Mo₂N on GaAs(110) | ML-r2SCAN with HSE06 band edges (remark: this method failed a lab check) | n-type SBH 0.58 eV
RhAs on 4H-SiC(0001) | ML-r2SCAN with HSE06 band edges (remark: this method failed a lab check) | n-type SBH 1.34 eV
Mo8P5 on BAs(110) | ML-r2SCAN with HSE06 band edges (remark: this method failed a lab check) | n-type SBH 1.44 eV
NbRh₃ on O-terminated diamond(001) | ML-r2SCAN with HSE06 band edges (remark: this method failed a lab check) | n-type SBH 3.40 eV
HfOs on SiGe(001) | ML-r2SCAN with HSE06 band edges (remark: this method failed a lab check) | n-type SBH 0.50 eV
NbSi₂ on AlGaN₂(0001̄) | ML-r2SCAN with HSE06 band edges (remark: this method failed a lab check) | n-type SBH 0.92 eV
Pt₇Cu on Ge(110) | ML-r2SCAN with HSE06 band edges (remark: this method failed a lab check) | n-type SBH 0.65 eV
PtSn on AlGaN₂(0001̄) | ML-r2SCAN with HSE06 band edges (remark: this method failed a lab check) | n-type SBH 2.59 eV